Machine-learning estimates, not calculations

[ML-predicted r2SCAN+rVV10] trigonal GaPO4(0001) on rhombohedral ZnSnF6(01-12): W_sep = 0.85 J/m²
[ML-predicted r2SCAN+rVV10] tetragonal FePt(101) on hexagonal TaSi2(0001): W_sep = 4.52 J/m²
[ML-predicted r2SCAN+rVV10] C49 ZrSi2(021) on CsCl-type TbZn(110): W_sep = 2.46 J/m²
[ML-predicted r2SCAN+rVV10] I41/amd WB(001) on Pmmn Cu3Sn(001): W_sep = 2.55 J/m²
[ML-predicted r2SCAN+rVV10] Fm-3m ScB12(110) on Im-3m W(110): W_sep = 4.81 J/m²
[ML-predicted r2SCAN+rVV10] trigonal GaPO4(0001) on SiO2(101) [P41212]: W_sep = 2.81 J/m²
[ML-predicted r2SCAN+rVV10] cubic FeNi3(100) on fcc Cu(110): W_sep = 4.08 J/m²
[ML-predicted r2SCAN+rVV10] P63/m Ti3Se4(10-10) on P63/mmc Re(10-11): W_sep = 2.24 J/m²
[ML-predicted r2SCAN+rVV10] Pm-3m Ca3PN(110) on Fd-3m Ag2MoO4(110): W_sep = 2.22 J/m²
[ML-predicted r2SCAN+rVV10] MAX-phase Zr2InN(10-10) on monoclinic NdCuS2(001) (remark: this method failed a lab check: work of separation): W_sep = 1.24 J/m²
[ML-predicted r2SCAN+rVV10] cubic PdCu3(110) on hexagonal NbN(10-10): W_sep = 2.13 J/m²
[ML-predicted r2SCAN+rVV10] Pm-3m LaPb3(100) on Fm-3m Ac(111): W_sep = 1.81 J/m²
[ML-predicted r2SCAN+rVV10] Fm-3m Co(110) on Pnma FeB(001): W_sep = 4.22 J/m²
[ML-predicted r2SCAN+rVV10] C40 NbGe2(10-10) on tetragonal PbTiO3(100) (remark: this method failed a lab check: work of separation): W_sep = 1.84 J/m²
[ML-predicted r2SCAN+rVV10] Fm-3m ScSe(100) on F-43m GaP(100) (remark: this method failed a lab check: work of separation): W_sep = 1.24 J/m²
[ML-predicted r2SCAN+rVV10] Pnma BaH2(100) on P63/mmc SrCuAs(10-12): W_sep = 1.02 J/m²
[ML-predicted r2SCAN+rVV10] orthorhombic Ca2Ge(100) on orthorhombic Na2PtO2(001): W_sep = 1.34 J/m²
[ML-predicted r2SCAN+rVV10] orthorhombic CaTi2O4(010) on tetragonal PdHg(101): W_sep = 1.93 J/m²
[ML-predicted r2SCAN+rVV10] Ccce AuSn4(010) on Fm-3m CrN(100) (remark: this method failed a lab check: work of separation): W_sep = 0.9 J/m²
[ML-predicted r2SCAN+rVV10] C15 PrMg2(111) on CsCl-type YbIn(111): W_sep = 1.99 J/m²
[ML-predicted r2SCAN+rVV10] fcc Pb(100) on monoclinic Al2O3(100) (remark: this method failed a lab check: work of separation): W_sep = 0.37 J/m²
[ML-predicted r2SCAN+rVV10] tetragonal Ti5Si4(101) on rhombohedral SrNiF6(10-10) (remark: this method failed a lab check: work of separation): W_sep = 4.18 J/m²
[ML-predicted r2SCAN+rVV10] P-3m1 Tm2O2S(0001) on I-42d AgGaS2(110): W_sep = 0.68 J/m²
[ML-predicted r2SCAN+rVV10] I41md TaAs(101) on P63/mmc Ru(0001): W_sep = 3.99 J/m²